Surrogate-model predictions

Crystal  Theory  Remark  W$_{sep}$ [J/m2]
orthorhombic MoP$_{2}$(010)/cubic CdF$_{2}$(111) stack  surrogate r²SCAN+rVV10  this method failed a lab check: work of separation  0.93
C2/m Al2O3(100) on Fm-3m LiF(100)  surrogate r²SCAN+rVV10  -  1.29
hexagonal Sm(0001)/tetragonal ZnSiAs$_{2}$(101) stack  surrogate r²SCAN+rVV10  this method failed a lab check: work of separation  1.87
tetragonal Fe$_{2}$B(001)/cubic TaC(100) stack  surrogate r²SCAN+rVV10  -  3.62